Estimates for ideal, clean interfaces

Calculations on a film of Co(0001) (P6₃/mmc) on SrMg₂Sb₂(101̄1) (P3̄m1) with surrogate r²SCAN+rVV10 (remark: this method failed a lab check: work of separation) yield a work per unit area to separate the interface into two free surfaces of 1.5 J/m².